Neural-network predictions (not simulated directly):

We ran ML-r2SCAN on IrPZr2 (space group No. 11) (remark: without LO-TO splitting) and found that its highest zone-center phonon is 324 cm-1.

We ran ML-r²SCAN+rVV10 on Ag/Ga site exchange in AgGaSSe (space group No. 122) (charge: 0) and found that its energy to exchange two nearby atoms is 1.57 eV.

We ran ML-r2SCAN on GeLa (space group No. 14) and found that its shear modulus is 35.5 GPa.

We ran ML-r²SCAN with HSE06 band edges on antisite arsenic on the lithium sublattice in AsF6Li (space group No. 148) (remark: further charges may be stable) and found that its transition level above valence band (0/-1) is 6.34 eV.

We ran ML-r2SCAN on ruthenium in palladium at 400 K and found that its free energy of segregation to grain boundaries is -0.17 eV.

We ran ML-r²SCAN+rVV10 on glassy Mg0.59Nb0.23Si0.18O1.52 (remark: a learned potential made the glass) and found that its Young's modulus is 106 GPa.

When glassy Si0.61Se0.39 is calculated with ML-HSE06 (remark: a learned potential made the glass), the estimated gap without tail states is 2.22 eV.

When HfN16Os7Zn8 (space group No. 1) is calculated with ML-PBEsol, the shear modulus is 66 GPa.

When Co3La5Rh2Sc2Y3 (space group No. 12) is calculated with ML-r2SCAN, the resistivity at 300 K is 129 μΩ cm.

We ran ML-r²SCAN+rVV10 on CdIn4As4Se (space group C2/m) (at 300 K) and found that its isotopically pure lattice thermal conductivity is 6.3 W/(m K).

When amorphous Mg62Si38 oxynitride with 50% N is calculated with ML-r²SCAN+rVV10 (remark: a learned potential made the glass), the Young's modulus is 149 GPa.

When Ni3Mo on top of amorphous zirconia is calculated with ML-r2SCAN (remark: a learned potential made the glass; this method failed a lab check), the effective work function is 4.35 eV.

When F6Mg2Zn (space group No. 58) is calculated with ML-r²SCAN+rVV10, the bulk modulus is 84 GPa.

We ran ML-r2SCAN on BrCCoMn (space group No. 38) and found that its plasma frequency is 1.31 eV.

We ran ML-r²SCAN+rVV10 on a hexagonal cobalt(10-11)/trigonal silica(01-11) junction (remark: this method failed a lab check) and found that its work of separation is 1.61 J/m².

We ran ML-HSE06 on AlCa2GaLi2N4 (space group No. 1) and found that its electronic permittivity is 4.82.